Approximate values from a learned model.

Formula	Symmetry	System	Theory	Remark	E_form (EF at midgap) [eV]
Cs4Ag2SbP	Amm2	P vacancy, in the growth that favours it most	ML-r2SCAN+rVV10 with HSE06 band edges	further charges may be stable	0.97